Rough figures, taken from calculations and perturbed at random

Within approximate r2SCAN, C(O) diffusing via V(O) carrying total charge -2 in θ-Al2O3 (remark: At the highest saddle the closed shell isn't the lowest electronic state) is found to have a kinetic barrier to long-range diffusion (along [0 1 0]) of 4.32 eV. B migration by the vacancy mechanism in In2O3 in Ia-3 (bixbyite, on In's site, paired with a vacancy of In, charge -3) was studied in approximate HSE06, where its migration enthalpy (in all three dimensions) equals 2.37 eV.